A fitted model's guesses for real and hypothetical materials (not calculations).

PtFe$_{4}$Ta$_{2}$Si (P4/mmm) was studied in ML-r²SCAN+rVV10, quasi-harmonic to first order, where its mean linear thermal expansion coefficient at 300 K from r2SCAN equals 7.2 ppm/K.
Ti$_{4}$ON (Cm) was studied in ML-r2SCAN meta-GGA, where its direction-averaged coefficient of linear thermal expansion (CLTE) at 300 K equals 6.7 ppm/K.
andalusite (Al$_{2}$SiO$_{5}$) was studied in ML-r²SCAN, quasi-harmonic to first order, where its mean linear thermal expansion coefficient at 300 K from r2SCAN equals 5.6 ppm/K.
V$_{2}$NiBa$_{3}$O$_{9}$ (P$\bar{3}$m1) was studied in ML-r²SCAN+U, where its direction-averaged coefficient of linear thermal expansion (CLTE) at 300 K equals 13.7 ppm/K.